Estimates for ideal, clean interfaces

Within surrogate r2SCAN+rVV10, a film of TiRu (100) on Ti2C (100) is found to have a work of separation of 5.78 J/m².
Within surrogate r2SCAN+rVV10, a film of TmTl (111) on Y2C (0001) is found to have a work of separation of 1.99 J/m².
a film of RuAs2 (101) on CaTe (100) was studied in surrogate r2SCAN+rVV10, where its work of separation equals 0.93 J/m².
Within surrogate r2SCAN+rVV10, Im-3m Fe(110) on I4/mcm TiSb2(101) is found to have a work of separation of 3.15 J/m².
Within surrogate r2SCAN+rVV10, a film of HfN (100) on TmIn3 (100) is found to have a work of separation of 2.28 J/m².
a film of OsAl2 (110) on BaMoO4 (001) was studied in surrogate r2SCAN+rVV10, where its work of separation equals 0.89 J/m².
Within surrogate r2SCAN+rVV10, a film of Ni3Si (100) on Co2FeAl (100) is found to have a work of separation of 4.4 J/m².
Within surrogate r2SCAN+rVV10, P6/mmm LaCu2(0001) on Pnma TiSi(001) is found to have a work of separation of 2.85 J/m².